Estimated by a model fitted to DFT

NdHg(111)/CuAu(110) stack by ML-predicted r2SCAN+rVV10 -> work of separation 2.32 J/m²
WC(10-10)/ScF3(100) stack by ML-predicted r2SCAN+rVV10 (remark: this method failed a lab check: work of separation) -> work of separation 0.45 J/m²
hexagonal C(0001)/Bi(01-12) stack by ML-predicted r2SCAN+rVV10 -> work of separation 0.26 J/m²
As2S3(010)/AlInAs2(112) [zincblende (110)] stack by ML-predicted r2SCAN+rVV10 -> work of separation 0.39 J/m²
Pm-3m YPd3(111) on I4/mmm VNi3(112) by ML-predicted r2SCAN+rVV10 -> work of separation 3.78 J/m²
ZrRu(111)/Mg(10-10) stack by ML-predicted r2SCAN+rVV10 -> work of separation 3.23 J/m²
R32 Ni3Se2(10-11) on Fd-3m MgAl2O4(100) by ML-predicted r2SCAN+rVV10 (remark: this method failed a lab check: work of separation) -> work of separation 1.16 J/m²
V3B2(201)/Ba2ZrO4(001) stack by ML-predicted r2SCAN+rVV10 (remark: this method failed a lab check: work of separation) -> work of separation 1.15 J/m²
P-3m1 PtTe2(0001) on Pm-3m LaB6(111) by ML-predicted r2SCAN+rVV10 -> work of separation 0.66 J/m²
Ru5Si3(010)/Pb(111) stack by ML-predicted r2SCAN+rVV10 -> work of separation 2.08 J/m²
WB(001)/LaZn(111) stack by ML-predicted r2SCAN+rVV10 -> work of separation 2.85 J/m²
HfB2(10-11)/V3S(100) stack by ML-predicted r2SCAN+rVV10 -> work of separation 3.84 J/m²
Cu2S(101)/LiF(100) stack by ML-predicted r2SCAN+rVV10 -> work of separation 0.17 J/m²
KErS2(10-14)/SrAgP(0001) stack by ML-predicted r2SCAN+rVV10 -> work of separation 0.9 J/m²
Hf2S(10-12)/MgGeAs2(110) stack by ML-predicted r2SCAN+rVV10 (remark: this method failed a lab check: work of separation) -> work of separation 2.7 J/m²
P4/mmm BaNb7O9(001) on F-43m InP(100) by ML-predicted r2SCAN+rVV10 (remark: this method failed a lab check: work of separation) -> work of separation 1.32 J/m²